Values estimated by a neural network for materials that may not exist (not first-principles results)

Task: estimate the ML-r2SCAN meta-GGA result for a neutral missing magnesium atom (v_{Mg}) in Al2MgGeN4 (space group I-42m, tetragonal) (Mg-rich regime).
Answer: formation energy 7.15 eV